Estimated by a model fitted to DFT

A complex of a single Ni interstitial and the As-on-O substitution at nearest-neighbour separation in hexagonal La2O3 was studied in estimated HSE06 (remark: shallow levels aren't counted), where its thermodynamic charge transition level (+1/0) from the valence band equals 2.68 eV.
Within ML-estimated r2SCAN, vacancy-assisted I on C sites (with V_C) [0] in SiC [F-43m] (3C) is found to have a hopping barrier for long-range diffusion of 4.61 eV.
Within ML-estimated HSE06, C in place of one B atom next to a Cr atom at an interstitial site in BN [F-43m] (remark: shallow levels aren't counted) is found to have a +2/+1 level, VBM-referenced of 2.72 eV.
Within ML-r2SCAN, interstitial F atoms in the +1 charge state in TiO2 (anatase) is found to have a migration barrier of 1.64 eV.
A complex of a germanium atom occupying a silicon site and phosphorus in place of one silicon atom in beta-Si3N4 was studied in ML-HSE06, where its binding energy of the neutral pair equals 0.17 eV.
As on Si's site next to interstitial Cr in silicon was studied in ML-predicted HSE06, where its charge-conserving binding energy for As_Si(+1) + Cr_i(+1) → As_Si–Cr_i(+2) equals -0.41 eV.
Within ML-predicted HSE06, an extra, interstitial Fe atom beside a Sr_Hf substitution in monoclinic HfO2 (remark: shallow levels aren't counted) is found to have a thermodynamic 0/-1 level above the valence band of 2.87 eV.
Se on O's site next to Ta on Hf's site in HfZrO4 [Pc] (an ordered alloy) was studied in ML-predicted HSE06 (remark: shallow levels aren't counted), where its CBM-referenced depth of ε(+3/+1) equals 3.97 eV.
A nearest-neighbor pair of zinc on the yttrium site and substitutional boron on the yttrium sublattice in cubic Y2O3 [Ia-3] was studied in surrogate HSE06, where its binding energy (positive if they attract) (B_Y(0) + Zn_Y(-1) → B_Y–Zn_Y(-1)) equals 0.49 eV.
A complex of an extra Cr atom between lattice sites and a single Ge atom replacing Zn at nearest-neighbour separation in wurtzite ZnO was studied in estimated HSE06 (remark: shallow levels aren't counted), where its ε(+4/+3) referenced to the valence band edge equals 0.71 eV.
Within estimated HSE06, Zr occupying one Al site with the Cl interstitial as its nearest neighbour in θ-Al2O3 (remark: shallow levels aren't counted) is found to have a thermodynamic charge transition level (+2/+1) from the valence band of 1.67 eV.
La at a site normally held by Zr in the first coordination shell of C at an interstitial site in monoclinic ZrO2 was studied in surrogate HSE06 (remark: shallow levels aren't counted), where its transition level for -2/-3 relative to the VBM equals 3.88 eV.